{"compound": "Si(100)/BaSnO3(100) junction, lattice match 2", "method": "ML-r²SCAN+rVV10 with HSE06 band edges", "valence-band edge of Si above that of BaSnO3 [eV]": 2.7}
{"compound": "NiP3W2", "space_group": "C2/m", "system": "(100) facet", "method": "ML-DFT (r2SCAN)", "electron work function [eV]": 4.9}
{"compound": "Co3Ge5Th2", "space_group": "Ibam", "method": "ML-DFT (r2SCAN)", "plasma energy ħω_p [eV]": 2.4}
{"compound": "Sr3Zn4Ga4", "space_group": "P4/mmm", "method": "ML-DFT (r2SCAN)", "plasma energy ħω_p [eV]": 4.8}